Within ML-r2SCAN+rVV10, monoclinic InDyI3Cl [P2_1/c] is found to have a hole mass of 1.32 m_e.
O on the As site (O_As) in triclinic FeSi4As4 [P1] was studied in ML-HSE06 (remark: further charges may be stable), where its transition level above valence band (+1/0) equals 1.31 eV.
Within an ML model of the study of a defect (r2SCAN, against HSE06's band edges), As on the S site (As_S) in monoclinic ordered RuSe0.5S1.5 [P2_1] (remark: further charges may be stable) is found to have a defect's formation energy in mid-gap, under the growth that favours it of 1.02 eV.
Pm on the Cd site (Pm_Cd) in orthorhombic Cd2MgSe2S [Cmc2_1] was studied in ML-r2SCAN+rVV10 with HSE06 band edges (remark: further charges may be stable; 4f levels left out), where its transition level above valence band (+1/0) equals 2.45 eV.